Surrogate-model predictions

crystal & functional & remark & result \\
\hline
orthorhombic Ta$_{3}$S$_{2}$(010) grown on cubic CaS(100) & estimated r²SCAN+rVV10 & this method failed a lab check: work of separation & work of separation per unit area 0.33 J/m² \\
orthorhombic Ru$_{5}$Si$_{3}$(110) grown on cubic TiIr$_{3}$(110) & estimated r²SCAN+rVV10 & - & work of separation per unit area 5.6 J/m² \\
hcp Lu(0001) grown on hexagonal VP(10-10) & estimated r²SCAN+rVV10 & - & work of separation per unit area 3.2 J/m² \\
cubic InSb(111)A grown on monoclinic Te$_{2}$O$_{5}$(100) & estimated r²SCAN+rVV10 & - & work of separation per unit area 1.64 J/m² \\
L12 Ni$_{3}$Si(100) grown on monoclinic MgMoO$_{4}$(110) & estimated r²SCAN+rVV10 & this method failed a lab check: work of separation & work of separation per unit area 0.99 J/m² \\
Re(0001) on SiO2(100) (rutile structure) & estimated r²SCAN+rVV10 & this method failed a lab check: a work of adhesion's change between two substrates & interface separation energy 0.48 J/m² \\
I4/m Hf5Te4(110) on Pm-3m YPd3(100) & estimated r²SCAN+rVV10 & - & work of separation per unit area 2.4 J/m² \\
monoclinic MoO$_{2}$(100) grown on cubic YPd$_{3}$(111) & estimated r²SCAN+rVV10 & - & work of separation per unit area 2.01 J/m² \\
Si-terminated W$_{5}$Si$_{3}$(110) with a Sr(001) overlayer & estimated r²SCAN+rVV10 & this method has passed no lab check, and failed one on pairs that react & interface separation energy 1.69 J/m² \\
fcc Pd(111) grown on cubic LaMg(111) & estimated r²SCAN+rVV10 & - & work of separation per unit area 3.83 J/m² \\
trigonal Ag$_{2}$F(10-10) grown on β-YSF(0001) & estimated r²SCAN+rVV10 & this method failed a lab check: work of separation & work of separation per unit area 0.78 J/m² \\
α-Al(111) grown on orthorhombic YGe(010) & estimated r²SCAN+rVV10 & - & work of separation per unit area 1.82 J/m² \\
orthorhombic ZrPtGe(100) grown on cubic ScPd$_{3}$(110) & estimated r²SCAN+rVV10 & - & work of separation per unit area 3.9 J/m² \\
Cr(110) on Ga2O3(11−20) (corundum structure) & estimated r²SCAN+rVV10 & this method failed a lab check: a work of adhesion's change between two substrates & interface separation energy 2.76 J/m² \\
Pm-3m ThTe(110) on Fm-3m Cu(111) & estimated r²SCAN+rVV10 & - & work of separation per unit area 2.19 J/m² \\
cubic LuPd(110) grown on tetragonal Hf$_{3}$Ge$_{2}$(110) & estimated r²SCAN+rVV10 & - & work of separation per unit area 3.07 J/m² \\
C2/m Nb2Se(100) on Cmcm TlI(010) & estimated r²SCAN+rVV10 & this method failed a lab check: work of separation & work of separation per unit area 0.72 J/m² \\
P63/mmc Ti2AlN(0001) on Cmcm YSi(010) & estimated r²SCAN+rVV10 & - & work of separation per unit area 2.46 J/m² \\
orthorhombic RuP$_{2}$(001) grown on rhombohedral Bi$_{2}$Te$_{3}$(0001) & estimated r²SCAN+rVV10 & - & work of separation per unit area 0.92 J/m² \\
P4/nmm LaCuOSe(102) on F-43m GaAs(100) & estimated r²SCAN+rVV10 & - & work of separation per unit area 0.92 J/m² \\
F-43m BeS(111)A on P-3m1 La2O3(0001) & estimated r²SCAN+rVV10 & - & work of separation per unit area 1.48 J/m² \\
hexagonal ScB$_{2}$(11-20) grown on hexagonal Ru(0001) & estimated r²SCAN+rVV10 & - & work of separation per unit area 4.56 J/m² \\
cubic Co$_{2}$MnSi(111) grown on hexagonal NiSb(10-10) & estimated r²SCAN+rVV10 & - & work of separation per unit area 2.83 J/m² \\
tetragonal PaAs$_{2}$(001) grown on α-Al(111) & estimated r²SCAN+rVV10 & - & work of separation per unit area 1.29 J/m² \\
tetragonal CoSn$_{2}$(110) grown on trigonal CaCd$_{2}$P$_{2}$(10-11) & estimated r²SCAN+rVV10 & this method failed a lab check: work of separation & work of separation per unit area 0.88 J/m² \\
cubic YZn(100) grown on kesterite Cu$_{2}$ZnSnS$_{4}$(100) & estimated r²SCAN+rVV10 & this method failed a lab check: work of separation & work of separation per unit area 3.05 J/m² \\
fluorite-type PtIn$_{2}$(111) grown on cubic AlAs(100) & estimated r²SCAN+rVV10 & this method failed a lab check: work of separation & work of separation per unit area 1.28 J/m² \\
orthorhombic Ca$_{2}$Ge(100) grown on trigonal SrMg$_{2}$Bi$_{2}$(10-11) & estimated r²SCAN+rVV10 & - & work of separation per unit area 0.94 J/m² \\
orthorhombic Pd$_{2}$B(101) grown on hexagonal Hf(10-10) & estimated r²SCAN+rVV10 & - & work of separation per unit area 4.58 J/m² \\
Fd-3m ScNi2(111) on Pm-3m SrZrO3(100) & estimated r²SCAN+rVV10 & this method failed a lab check: work of separation & work of separation per unit area 2.55 J/m² \\
TiSi$_{2}$(111) [Fddd] grown on tetragonal MgF$_{2}$(100) & estimated r²SCAN+rVV10 & this method failed a lab check: work of separation & work of separation per unit area 0.26 J/m² \\
orthorhombic LaRh(010) grown on cubic LaPt$_{2}$(111) & estimated r²SCAN+rVV10 & - & work of separation per unit area 2.08 J/m² \\